Surrogate-model predictions

Formula & System & Method & Remark & E(-3/-5) − E_VBM [eV] \\
\hline
Hf0.5Zr0.5O2 in hafnia's polar orthorhombic form, with Hf and Zr in alternate (001) planes & vacancy on the hafnium site beside substitutional indium on the hafnium sublattice & ML-HSE06 & shallow levels aren't counted & 2.17 \\